Machine-learning estimates, not calculations

## zinc-blende gallium(III) arsenide (space group F-43m, no. 216), (Te_As–Be_Ga) defect complex
ML-predicted DFT-HSE06 results
binding energy (positive if they attract) (Be_Ga(-1) + Te_As(+1) → Be_Ga–Te_As(0)): 0.48 eV